Surrogate-model predictions

Formula	Functional	Remark	Work of separation [J/m²]
CoPt(001)/SrTiO3(100)	surrogate r2SCAN+rVV10	this method failed a lab check: work of separation	3
I4/mcm Ta2Si(112) on Pm-3m ZrIr3(111)	surrogate r2SCAN+rVV10	-	5
MoC(11-20)/ScAlN2(110) [wurtzite (10-10)]	surrogate r2SCAN+rVV10	this method failed a lab check: work of separation	3.5
VFeSb(110)/ThCl4(101)	surrogate r2SCAN+rVV10	-	0.7
Cmcm CaAg(010) on I4/mcm Hf2Si(001)	surrogate r2SCAN+rVV10	-	1.9
CuAl2(110)/LaGa2(10-11)	surrogate r2SCAN+rVV10	-	2
ZrB2(0001)/YPt2(111)	surrogate r2SCAN+rVV10	-	4.9
YRh2(110)/Y2C(10-14)	surrogate r2SCAN+rVV10	-	3.3
Ti3Al(0001)/SrZnO2(100)	surrogate r2SCAN+rVV10	this method failed a lab check: work of separation	2.4
BaMg2As2(10-11)/NaI(100)	surrogate r2SCAN+rVV10	-	0.4
Zr(0001)/BiInO3(100)	surrogate r2SCAN+rVV10	this method failed a lab check: work of separation	4.4
Co2FeAl(100)/SrPd2(100)	surrogate r2SCAN+rVV10	-	3.1
NbIr(110)/Sb2Se3(100)	surrogate r2SCAN+rVV10	this method failed a lab check: work of separation	2.5
PtCoO2(0001)/Rb2HgO2(001)	surrogate r2SCAN+rVV10	this method failed a lab check: work of separation	1
Pt(111) on BaF2(110) (fluorite structure)	surrogate r2SCAN+rVV10	this method failed a lab check: a work of adhesion's change between two substrates	0.5
NbAs(001)/ScNbO4(11-1)	surrogate r2SCAN+rVV10	this method failed a lab check: work of separation	2.6